# Properties predicted by machine learning for real and hypothetical materials

| Crystal | Space group | System | Theory | Remark | Result |
|---|---|---|---|---|---|
| junction between In0.125Al0.875As0.375P0.625 and InxGa1−xP (x = 0.8125), pseudomorphic on GaAs(001) | - | - | ML-HSE06 + spin-orbit coupling | this method failed a lab check | valence band offset of In0.125Al0.875As0.375P0.625 with respect to In0.8125Ga0.1875P -0.33 eV |
| a-Zn-Zr-In-O (cation ratio Zn:Zr:In = 76:14:10) | - | - | ML-r2SCAN+rVV10 | a learned potential made the glass | per-atom formation energy -1.95 eV/atom |
| NH5P9Br5Cs(101) | P4/nmm, no. 129 | from the bulk band edges | ML-r2SCAN+rVV10 | - | ionisation energy 5.64 eV |
| P-3m1 tantalum hemicarbide (01-11)/C2/c yttrium oxyorthogermanate (20-1) interface | - | - | ML-r2SCAN+rVV10 | this method failed a lab check | separation work 1.72 J m⁻² |
| WIr3/indium phosphide (001) | - | - | ML-r2SCAN meta-GGA | - | interface energy E_int 1.00 J m⁻² |
| junction between Ba0.5Sr0.5Hf0.5Sn0.5O3 and strontium zirconate, pseudomorphic on Sr0.5Pb0.5HfO3(001) | - | - | an ML model of a dielectric-dependent hybrid + spin-orbit coupling | this method failed a lab check | conduction band offset of SrZrO3 with respect to Ba0.5Sr0.5Hf0.5Sn0.5O3 -0.68 eV |
| thallium vanadium oxide (TlV4O8) | Cm, no. 8 | - | ML-r2SCAN+U | - | hole effective mass 5.1 m_e |
| junction between LaAlxSc1−xO3 (x = 0.75) and yttrium scandate, pseudomorphic on SrTiO3(001) | - | - | an ML model of a dielectric-dependent hybrid + spin-orbit coupling | this method failed a lab check | valence band offset of LaAl0.75Sc0.25O3 with respect to YScO3 -0.02 eV |
| silver indium selenide (AgInSe2) | R-3m, no. 166 | migration of the Ag interstitial, path: the easiest | ML-r2SCAN on a learned potential's paths | - | diffusion energy barrier 0.06 eV |
| Rb6I5Br | C2/m, no. 12 | - | ML-r2SCAN+rVV10 | - | CBM effective mass 0.35 m_e |
| Zn3SeTe2(100) | Imm2, no. 44 | - | ML-r2SCAN meta-GGA | - | ionisation energy 5.59 eV |
| magnesium scandium bismuth telluride (Mg3Sc9Bi8Te4) | Cmcm, no. 63 | - | ML-r2SCAN+rVV10 | - | estimated band gap 0.00 eV |
| indium gallium silver oxide (In8Ga8Ag14O31) | Cc, no. 9 | - | ML-r2SCAN meta-GGA | - | CBM effective mass 0.33 m_e |
| rhodium bismuth telluride (Rh2BiTe) | P-42m, no. 111 | - | ML-r2SCAN meta-GGA | - | B_0 99 GPa |
| ThTe2S(111) | Cmcm, no. 63 | - | ML-r2SCAN+rVV10 | - | E_surf 0.40 J m⁻² |
| Mg3NbO6 | P-3m1 | - | ML-r2SCAN+U | - | estimated band gap 0.00 eV |
| ordered inverse spinel TiZn2O4 | - | - | ML-r2SCAN meta-GGA | - | modulus of rigidity (G) 65 GPa |
| In3O4F | Cc | - | ML-HSE06 hybrid DFT | - | high-frequency dielectric constant 3.83 |
| crystalline Zr3WN4 on amorphous ZrO2 with 7 O/nm² between them | - | - | ML-r2SCAN meta-GGA | a learned potential made the glass | unrelaxed work of adhesion 4.87 J m⁻² |
| amorphous Y36P30Hf19Ba15 oxide | - | - | ML-r2SCAN+rVV10 | a learned potential made the glass | modulus of elasticity 76 GPa |
| C14H16N14Zn | Pca21 | - | ML-r2SCAN+rVV10 | - | ΔH_f 0.01 eV/atom |
| Zr9Zn4Ga4Rh | Pm | neutral Zr vacancy, Zr-rich | ML-r2SCAN meta-GGA | - | E_f 1.98 eV |
| magnesium selenide (MgSe) | P6_3/mmc, no. 194 | (11-24) surface plane | ML-r2SCAN meta-GGA | - | ionisation energy 5.46 eV |
| chromium manganese oxide (Cr2Mn2O7) | Fd-3m, no. 227 | neutral vacant O site (Va_O), O-rich regime | ML-r2SCAN meta-GGA | - | E_f 2.06 eV |
| a-Si31.9Al7O34.8N26.3 | - | - | ML-r2SCAN with HSE06's shift | a learned potential made the glass; this method failed a lab check | estimated Tauc gap 5.34 eV |
| lithium yttrium iron sulfide (Li2Y2FeS5) | P3m1, no. 156 | antisite Y on the Fe sublattice (Y_Fe) | ML-HSE06 hybrid DFT | further charges may be stable | (+1/0) defect level above the top of the valence band 1.63 eV |
| junction between indium arsenide and AlAs1−xPx (x = 0.375), pseudomorphic on GaAs(001) | - | - | ML-HSE06 + spin-orbit coupling | this method failed a lab check | valence band offset of InAs with respect to AlAs0.625P0.375 1.00 eV |
| thallium magnesium chloride (Tl2MgCl4) | Fd-3m, no. 227 | - | ML-r2SCAN+rVV10 | - | estimated band gap 3.79 eV |
| niobium molybdenum nitride (Nb2MoN5) | Fmmm, no. 69 | - | ML-r2SCAN meta-GGA | - | estimated band gap 0.00 eV |
| junction between LaAlxSc1−xO3 (x = 0.25) and potassium tantalate, pseudomorphic on KNbO3(001) | - | - | an ML model of a dielectric-dependent hybrid + spin-orbit coupling | this method failed a lab check | valence band offset of LaAl0.25Sc0.75O3 with respect to KTaO3 0.09 eV |
| TeO | Pbcm | - | ML-r2SCAN+rVV10 | - | modulus of rigidity (G) 16.4 GPa |
| Ta-Pd-Mg compound Ta3Pd2Mg2 | Immm, no. 71 | (121) surface plane | ML-r2SCAN meta-GGA | - | electron work function 4.19 eV |